At the ML-HSE06+SOC level, Si0.0625Ge0.875Sn0.0625/Si on Ge0.9375Sn0.0625(001) (remark: this method failed a lab check) shows a barrier height for holes going from Si0.0625Ge0.875Sn0.0625 to Si of 0.48 eV. According to ML-r2SCAN, Co2OsGe4 [I4_122] has an enthalpy of formation of 0.04 eV atom⁻¹. At the ML-HSE06 level, Ca8O4P [F-43m] shows an estimated bandgap energy of 0.12 eV. At the ML-r2SCAN level, a (01-13)-oriented surface of Y2Ru [P-3m1] shows a work function φ of 2.95 eV. At the ML-r2SCAN with HSE06 band edges level, Er on top of ZnO (000-1) (remark: this method failed a lab check; 4f levels left out) shows an n-SBH of -0.10 eV. According to ML-RPBE, the (10-11) surface of InMo2S4 [R-3m] has a NH adsorption energy (RPBE) of 0.73 eV. At the ML-HSE06 level, Rb3AgTe4As2 [P2_12_12_1] shows an estimated bandgap energy of 1.56 eV. At the ML-r2SCAN+U level, PrFe3O6 [P2_1/c] shows an enthalpy of formation of -2.23 eV atom⁻¹. According to ML-r2SCAN, Tl4TiO4 [P4/mbm] has a B0 of 21.9 GPa. At the ML-r2SCAN with HSE06's shift level, amorphous Mo49Zr45Hf6 oxide (remark: a learned potential made the glass; this method failed a lab check) shows an estimated Tauc optical gap of 4.03 eV. At the ML-r2SCAN+rVV10 level, a dilute Al solute in P [Cmce] shows a solution energy E_sol (elemental solute reference) of 0.40 eV. According to ML-r2SCAN, SrPd2Zn9 [I4_1/amd] has an enthalpy of formation of -0.37 eV atom⁻¹. According to ML-MS2, HfNb2Ga [P21/m] has an estimated bandgap energy of 0.00 eV. According to ML-r2SCAN, a-Si-Al-O-N (cation ratio Si:Al = 91:9, N/(N+O) = 0.68) (remark: a learned potential made the glass) has a static k value of 7.45. At the ML-r2SCAN level, PtGe2 on top of AlP (001) shows an interfacial energy σ of 0.77 J m⁻². At the ML-r2SCAN level, YGa3O6 [P2/c] shows a me* of 0.35 m₀.